Estimated by a model fitted to DFT

We ran estimated r²SCAN+rVV10 on P6₃/mmc BN(0001) with an I4₁/amd MoB(001) overlayer (remark: this method failed a lab check: work of separation) and found that its work per unit area to separate the interface into two free surfaces is 0.33 J/m².
We ran estimated r²SCAN+rVV10 on Cmme Pb₂OClF(010) with a Pm-3m BaNbO₃(100) overlayer (remark: this method failed a lab check: work of separation) and found that its work per unit area to separate the interface into two free surfaces is 0.72 J/m².
When F-43m ZnSe(110) on F-43m CuBr(110) is calculated with estimated r²SCAN+rVV10, the work per unit area to separate the interface into two free surfaces is 0.74 J/m².
When Pnma Ir2Si(001) on Pnma NiSi(011) is calculated with estimated r²SCAN+rVV10, the work per unit area to separate the interface into two free surfaces is 3.46 J/m².